Surrogate-model predictions

polar orthorhombic HfO2 (Pca21), Sn-on-Hf substitution and an extra O atom between lattice sites on neighbouring sites; ML-predicted HSE06 (remark: shallow levels aren't counted); transition level above valence band (-2/-4) 4.66 eV
SiC, vacancy-mediated Nb_C (V_C partner) in the -2 charge state, 4H; ML-HSE06; migration barrier 4.2 eV